Task: estimate the ML-r²SCAN+rVV10 and r²SCAN result for Ca3GeO in Pnma.
Answer: highest LO frequency of the IR-active modes 428 1/cm

Q: What does ML-r²SCAN and r²SCAN+rVV10 give for Na4PdP2S8 in P-1?
A: The highest LO frequency of the IR-active modes is 619 1/cm.

Q: What does ML-r²SCAN give for Hf5Ti2Sn3O20 in P63mc?
A: The highest LO frequency of the IR-active modes is 817 1/cm.

Task: estimate the ML-r²SCAN+U and HSE06 result for MgFe2Sb2(PO4)6 in P2/m.
Answer: highest LO frequency of the IR-active modes 1305 1/cm

Task: estimate the ML-r²SCAN and HSE06 result for Ac2NiGe4O12 in P-1.
Answer: highest LO frequency of the IR-active modes 891 1/cm

Q: What does ML-r²SCAN give for Ca3Hf4O12Cl2 in R-3m?
A: The highest LO frequency of the IR-active modes is 828 1/cm.

Task: estimate the ML-r²SCAN result for BaAl2Si2Se8 in C2/c.
Answer: highest LO frequency of the IR-active modes 479 1/cm

Q: What does ML-r²SCAN+U and HSE06 give for TaVSb2As2O8 in C2/c?
A: The highest LO frequency of the IR-active modes is 842 1/cm.

Q: What does ML-r²SCAN+U and HSE06 give for Rb3Ti2VO9 in C2/m?
A: The highest LO frequency of the IR-active modes is 1030 1/cm.

Q: What does ML-r²SCAN give for Rb2CaPaS4 in P2/m?
A: The highest LO frequency of the IR-active modes is 311 1/cm.

Task: estimate the ML-r²SCAN and r²SCAN+rVV10 result for Ca2Bi2S5 in P-3m1.
Answer: highest LO frequency of the IR-active modes 327 1/cm

Q: What does ML-r²SCAN give for Dy2CdS4 in C222?
A: The highest LO frequency of the IR-active modes is 346 1/cm.

Task: estimate the ML-r²SCAN+U and HSE06 result for V2Si4O11 in P-1.
Answer: highest LO frequency of the IR-active modes 1268 1/cm

Task: estimate the ML-r²SCAN+U and HSE06 result for ZnMo2F13 in P4/nmm.
Answer: highest LO frequency of the IR-active modes 774 1/cm

Task: estimate the ML-r²SCAN and r²SCAN+rVV10 result for Cd2SnBr6 in C2/m.
Answer: highest LO frequency of the IR-active modes 184 1/cm

Q: What does ML-r²SCAN+U and HSE06 give for Be2VFe3NO7 in C2/m?
A: The highest LO frequency of the IR-active modes is 962 1/cm.

Q: What does ML-r²SCAN and r²SCAN+rVV10 give for CuNbS2 in P63/mmc?
A: The highest LO frequency of the IR-active modes is 450 1/cm.

Q: What does ML-r²SCAN+rVV10 and r²SCAN give for Mg6Zn3GaSe10 in P1?
A: The highest LO frequency of the IR-active modes is 328 1/cm.

Q: What does ML-r²SCAN+rVV10 and r²SCAN give for C6H5Cl2NaO4S in P2_1/c?
A: The highest LO frequency of the IR-active modes is 3251 1/cm.

Task: estimate the ML-r²SCAN result for Cd6Ca7F26 in Immm.
Answer: highest LO frequency of the IR-active modes 480 1/cm

Task: estimate the ML-r²SCAN+rVV10 and r²SCAN result for Mg8Te5S3 in Amm2.
Answer: highest LO frequency of the IR-active modes 387 1/cm

Task: estimate the ML-r²SCAN and r²SCAN+rVV10 result for HfGeTe3 in Pnma.
Answer: highest LO frequency of the IR-active modes 201 1/cm

Q: What does ML-r²SCAN give for BaY2Ti2O7F2 in P-1?
A: The highest LO frequency of the IR-active modes is 849 1/cm.

Task: estimate the ML-r²SCAN and r²SCAN+rVV10 result for Ba2Cu2ThSe5 in C2/m.
Answer: highest LO frequency of the IR-active modes 221 1/cm